Estimates for ideal, clean interfaces

{"compound": "Ti5Al2C3 (0001)/FePt (101) interface", "method": "ML-r²SCAN+rVV10", "work of separation [J/m²]": 4.74}
{"compound": "AuSn (10-11)/FePt (001) interface", "method": "ML-r²SCAN+rVV10", "work of separation [J/m²]": 3.35}
{"compound": "Ru (10-10)/MgH2 (100) interface", "method": "ML-r²SCAN+rVV10", "remark": "this method failed a lab check: work of separation", "work of separation [J/m²]": 2.48}
{"compound": "BaBr2 (001)/ScAlN2 (010) [wurtzite (10-10)] interface", "method": "ML-r²SCAN+rVV10", "work of separation [J/m²]": 0.97}
{"compound": "Nb3Si (100)/Zn (0001) interface", "method": "ML-r²SCAN+rVV10", "work of separation [J/m²]": 2.92}
{"compound": "ThNi2 (0001)/BaCl2 (001) interface", "method": "ML-r²SCAN+rVV10", "remark": "this method failed a lab check: work of separation", "work of separation [J/m²]": 0.65}
{"compound": "Hf5Si3 (10-10)/ilmenite-type CaSnO3 (10-14) interface", "method": "ML-r²SCAN+rVV10", "remark": "this method failed a lab check: work of separation", "work of separation [J/m²]": 3.25}
{"compound": "LiF (110)/La (001) interface", "method": "ML-r²SCAN+rVV10", "remark": "this method failed a lab check: a work of adhesion's change between two substrates", "work of separation [J/m²]": 0.62}
{"compound": "TaB (101)/Al3Sc (111) interface", "method": "ML-r²SCAN+rVV10", "remark": "this method has passed no lab check, and failed one on pairs that react", "work of separation [J/m²]": 3.4}
{"compound": "Pm-3m SrMg(111) on I41/amd HfSiO4(100)", "method": "ML-r²SCAN+rVV10", "remark": "this method failed a lab check: work of separation", "work of separation [J/m²]": 1.04}
{"compound": "P63/mmc NiSb(0001) on Pn-3m Cu2O(111)", "method": "ML-r²SCAN+rVV10", "remark": "this method failed a lab check: work of separation", "work of separation [J/m²]": 2.23}
{"compound": "Fm-3m NiSi2(110) on P-3m1 Mg3Sb2(0001)", "method": "ML-r²SCAN+rVV10", "remark": "this method failed a lab check: work of separation", "work of separation [J/m²]": 1.04}
{"compound": "Tl (10-11)/FePt (001) interface", "method": "ML-r²SCAN+rVV10", "work of separation [J/m²]": 2.4}
{"compound": "PtSn (10-11)/Cs2P3 (001) interface", "method": "ML-r²SCAN+rVV10", "remark": "this method failed a lab check: work of separation", "work of separation [J/m²]": 0.53}
{"compound": "Cu3NbSe4 (100)/BaSnO3 (100) interface", "method": "ML-r²SCAN+rVV10", "work of separation [J/m²]": 0.89}
{"compound": "Fe3C (010)/Ni3N (0001) interface", "method": "ML-r²SCAN+rVV10", "work of separation [J/m²]": 4.7}